Predictions of a model fitted to DFT for real and hypothetical materials (not first-principles results)

We ran ML-r2SCAN with HSE06's shift on glassy germanium-arsenic-selenium (31 at.% Ge, 37 at.% As and 32 at.% Se) (remark: a learned potential made the glass; this method failed a lab check) and found that its estimated Tauc optical gap is 0.9 eV.
When amorphous Ge18S47Se35 is calculated with ML-r2SCAN with HSE06's shift (remark: a learned potential made the glass; this method failed a lab check), the estimated Tauc optical gap is 2.0 eV.
When amorphous Si82B9Te9 oxynitride with 19% N is calculated with ML-r2SCAN with HSE06's shift (remark: a learned potential made the glass; this method failed a lab check), the estimated Tauc optical gap is 4.5 eV.
We ran ML-r2SCAN with HSE06's shift on amorphous Al57Y28Si15 oxynitride with 50% N (remark: a learned potential made the glass; this method failed a lab check) and found that its estimated Tauc optical gap is 4.2 eV.